Values estimated by a neural network for known or invented materials (not first-principles results)

Within ML-r2SCAN, a neutral vacancy on the O sublattice (VO) in SrRuO$_4$ (Pbcm) (O-rich growth conditions) is found to have a ΔE$_f$ of 1.74 eV.
Within ML-r2SCAN, a neutral Fe vacancy in CsZrFeAs12Se4S8 (P21/c) (Fe-rich) is found to have a ΔE$_f$ of 1.72 eV.
Within ML-r2SCAN+rVV10, a neutral vacancy on the Te sublattice (VTe) in Cu$_{21}$Sb$_3$Te$_4$As$_2$ (Pnma) (Te-rich growth conditions) is found to have a ΔE$_f$ of 1.91 eV.
A neutral vacancy on the Ca sublattice (VCa) in CaF$_2$ (Fm$\bar{3}$m) (Ca-rich growth conditions) was studied in ML-r2SCAN, where its ΔE$_f$ equals 14.99 eV.
A neutral Se vacancy in ScBiSe3 (Pnma) (Se-rich) was studied in ML-r2SCAN+rVV10, where its ΔE$_f$ equals 2.12 eV.
V_Ir^{0} in PrIn2Ga2Ir (P-6) (Ir-rich) was studied in ML-r2SCAN, where its ΔE$_f$ equals 2.11 eV.
Within ML-r2SCAN, a neutral vacancy on the O sublattice (VO) in Y$_2$TaO (P$\bar{3}$m1) (O-rich growth conditions) is found to have a ΔE$_f$ of 6.46 eV.
A neutral In vacancy in Pb2InTe (Cmcm) (In-rich) was studied in ML-r2SCAN+rVV10, where its ΔE$_f$ equals 0.58 eV.
A neutral vacancy on the Ge sublattice (VGe) in Sr$_2$Pd$_{12}$Ge$_7$ (I4/mmm) (Ge-rich growth conditions) was studied in ML-r2SCAN, where its ΔE$_f$ equals 1.47 eV.
A neutral F vacancy in Ni3Sb4O6F6 (I-43m) (F-rich) was studied in ML-r2SCAN+U, where its ΔE$_f$ equals 4.99 eV.
Within ML-r2SCAN+rVV10, a neutral vacancy on the In sublattice (VIn) in TlIn$_5$Se$_7$ (P2$_1$/m) (In-rich growth conditions) is found to have a ΔE$_f$ of 1.67 eV.
Within ML-r2SCAN, a neutral vacancy on the Nb sublattice (VNb) in Ra$_5$TaNb$_3$O$_{15}$ (P2$_1$) (Nb-rich growth conditions) is found to have a ΔE$_f$ of 13.30 eV.
Within ML-r2SCANh, a neutral vacancy on the S sublattice (VS) in Ga$_2$GeS (I$\bar{4}$2d) (S-rich growth conditions) is found to have a ΔE$_f$ of 3.57 eV.
Within ML-r2SCAN, a neutral S vacancy in Zr2SeS (P42/n) (S-rich) is found to have a ΔE$_f$ of 4.02 eV.
A neutral vacancy on the Ag sublattice (VAg) in Zn$_{10}$Fe$_6$Ag$_6$PdAu (I4/mmm) (Ag-rich growth conditions) was studied in ML-r2SCAN, where its ΔE$_f$ equals 0.51 eV.
A neutral vacancy on the Hf sublattice (VHf) in HfZrTlB$_2$ (P$\bar{3}$m1) (Hf-rich growth conditions) was studied in ML-r2SCAN, where its ΔE$_f$ equals 4.71 eV.
Within ML-r2SCAN, a neutral vacancy on the O sublattice (VO) in TiPd$_2$O$_4$ (P4$_2$/mbc) (O-rich growth conditions) is found to have a ΔE$_f$ of 3.26 eV.
Within ML-r2SCAN, a neutral Fe vacancy in FePt2 (I41/amd) (Fe-rich) is found to have a ΔE$_f$ of 1.53 eV.
A neutral vacancy on the Sc sublattice (VSc) in Sc$_6$RuIr$_5$ (Cmmm) (Sc-rich growth conditions) was studied in ML-r2SCAN, where its ΔE$_f$ equals 4.18 eV.
A neutral vacancy on the Fe sublattice (VFe) in Ti$_3$Fe$_3$AlN$_3$ (Imm2) (Fe-rich growth conditions) was studied in ML-r2SCAN, where its ΔE$_f$ equals 0.66 eV.
A neutral O vacancy in Th3SnO8 (P-1) (O-rich) was studied in ML-r2SCAN, where its ΔE$_f$ equals 3.84 eV.
A neutral vacancy on the Ni sublattice (VNi) in NiFe$_2$O$_4$ (Fd$\bar{3}$m) (Ni-rich growth conditions) was studied in ML-r2SCAN+U, where its ΔE$_f$ equals 4.04 eV.
A neutral vacancy on the S sublattice (VS) in MgZrGe$_3$S$_9$ (P$\bar{1}$) (S-rich growth conditions) was studied in ML-r2SCAN, where its ΔE$_f$ equals 1.23 eV.
A neutral vacancy on the Te sublattice (VTe) in GeAs$_4$Te$_7$ (P$\bar{3}$m1) (Te-rich growth conditions) was studied in ML-r2SCAN+D4, where its ΔE$_f$ equals 1.02 eV.